an ML model of a dielectric-dependent hybrid with spin–orbit coupling predicts that SrZr0.25Ge0.75O3/NaTaO3 on Ba0.5Sr0.5TiO3(001) (remark: this method failed a lab check) has a conduction band offset E_c(NaTaO₃) − E_c(SrZr₀.₂₅Ge₀.₇₅O₃) of -0.55 eV.
an ML model of a dielectric-dependent hybrid with spin–orbit coupling gives PbTiO3/BaTiO3 on SrTiO3(001) (remark: this method failed a lab check) a conduction band offset E_c(BaTiO₃) − E_c(PbTiO₃) of -0.05 eV.